Estimated by a model fitted to DFT

Calculations on the As-Sr pair ($\mathrm{As_{Al}}$–$\mathrm{Sr_{Al}}$) in theta-alumina (C2/m) with ML-predicted HSE06 (remark: shallow levels aren't counted) yield a transition level above valence band (+1/-1) of 3.74 eV. Calculations on the Y-O pair ($\mathrm{Y_{Ga}}$–$\mathrm{O_{i}}$) in β-gallium oxide with ML-HSE06 (remark: shallow levels aren't counted) yield a transition level above valence band (0/-2) of 2.98 eV. With ML-HSE06, we obtain for the Cd-Sn pair ($\mathrm{Cd_{Si}}$–$\mathrm{Sn_{Si}}$) in β-silicon nitride (P6$_3$/m) (remark: shallow levels aren't counted) a transition level above valence band (-2/-4) of 4.97 eV. Calculations on the As-O pair ($\mathrm{As_{C}}$–$\mathrm{O_{i}}$) in diamond (carbon) with surrogate HSE06 (remark: shallow levels aren't counted) yield a transition level above valence band (+1/-1) of 2.69 eV. With ML-predicted HSE06, we obtain for the S-K pair ($\mathrm{S_{Si}}$–$\mathrm{K_{i}}$) in silicon (remark: shallow levels aren't counted) a transition level above valence band (+2/+1) of 0.13 eV. With surrogate HSE06, we obtain for the F-Fe pair ($\mathrm{F_{C}}$–$\mathrm{Fe_{i}}$) in 4H-silicon carbide (remark: shallow levels aren't counted) a transition level above valence band (+1/0) of 2.3 eV. With ML-predicted HSE06, we obtain for the Na-Sr pair ($\mathrm{Na_{La}}$–$\mathrm{Sr_{La}}$) in rhombohedral perovskite lanthanum aluminate (remark: shallow levels aren't counted) a transition level above valence band (0/-1) of 0.44 eV. With surrogate HSE06, we obtain for the Mg-vacancy pair ($\mathrm{Mg_{Al}}$–$\mathrm{V_{As}}$) in aluminum arsenide (remark: shallow levels aren't counted) a transition level above valence band (-1/-2) of 1.79 eV. With ML-HSE06, we obtain for the Ga-Mn pair ($\mathrm{Ga_{Al}}$–$\mathrm{Mn_{i}}$) in aluminum nitride (remark: shallow levels aren't counted) a transition level above valence band (+3/+2) of 0.71 eV. Calculations on C on O's site next to interstitial Be in HfSiO4 (I41/amd) with surrogate HSE06 (remark: shallow levels aren't counted) yield a transition level above valence band (+4/+2) of 1.93 eV. Calculations on the Li-Ti pair ($\mathrm{Li_{Zn}}$–$\mathrm{Ti_{In}}$) in monoclinic IGZO (P2/m) (ordered alloy) with ML-predicted HSE06 (remark: shallow levels aren't counted) yield a transition level above valence band (+1/0) of 0.27 eV. With ML-predicted HSE06, we obtain for the F-Sr pair ($\mathrm{F_{N}}$–$\mathrm{Sr_{Ga}}$) in gallium nitride (remark: shallow levels aren't counted) a transition level above valence band (+1/-1) of 3.04 eV. With ML-estimated HSE06, we obtain for Lu on Hf's site next to interstitial Ni in monoclinic HfO2 (P21/c) (remark: shallow levels aren't counted) a transition level above valence band (+1/0) of 2.5 eV. Calculations on the C-C pair ($\mathrm{C_{O}}$–$\mathrm{C_{i}}$) in zinc oxide with estimated HSE06 (remark: shallow levels aren't counted) yield a transition level above valence band (+2/+1) of 0.93 eV. With ML-HSE06, we obtain for the Cu-Se pair ($\mathrm{Cu_{Be}}$–$\mathrm{Se_{O}}$) in bromellite (beryllium oxide) (remark: shallow levels aren't counted) a transition level above valence band (+1/0) of 2.06 eV. Calculations on the Be-Fe pair ($\mathrm{Be_{B}}$–$\mathrm{Fe_{i}}$) in h-boron nitride (P6$_3$/mmc) with surrogate HSE06 (remark: shallow levels aren't counted) yield a transition level above valence band (0/-1) of 4.62 eV.